Machine-learning estimates, not calculations

{"formula": "cubic Ti3AlC(100)/cubic Ra(110)", "xc": "surrogate r2SCAN+rVV10", "work per unit area to separate the interface into two free surfaces [J m⁻²]": 1.28}
{"formula": "Pm-3n Nb3Pt(110) on Fm-3m NaI(110)", "xc": "surrogate r2SCAN+rVV10", "remark": "this method failed a lab check: work of separation", "work per unit area to separate the interface into two free surfaces [J m⁻²]": 0.93}
{"formula": "rhombohedral Ga2O3(0001)/cubic Na2Te(111)", "xc": "surrogate r2SCAN+rVV10", "work per unit area to separate the interface into two free surfaces [J m⁻²]": 1.45}
{"formula": "monoclinic GdTaO4(010)/orthorhombic MgTi2O5(001)", "xc": "surrogate r2SCAN+rVV10", "work per unit area to separate the interface into two free surfaces [J m⁻²]": 1.19}